Crystal & Method & Remark & Electron barrier [eV] \\
\hline
TaAl3/c-BN(110) & ML-r2SCAN with HSE06 band edges & this method failed a lab check & 2.86 \\
Pt3Pb/BAs(001) & ML-r2SCAN with HSE06 band edges & this method failed a lab check & 1.34 \\
ErPt3/AlGaN2(10-10) & ML-r2SCAN with HSE06 band edges & this method failed a lab check; 4f levels left out & 2.13 \\
MgAg on InAlP2(001) & ML-r2SCAN with HSE06 band edges & this method failed a lab check & 1.03 \\
TaIr3/c-BN(110) & ML-r2SCAN with HSE06 band edges & this method failed a lab check & 3.18 \\
VRh/diamond(100) & ML-r2SCAN with HSE06 band edges & this method failed a lab check & 3.98 \\
PtSn2/H-terminated diamond(110) & ML-r2SCAN with HSE06 band edges & this method failed a lab check & 4.91 \\
Ti5Si3/diamond(110) & ML-r2SCAN with HSE06 band edges & this method failed a lab check & 4.37 \\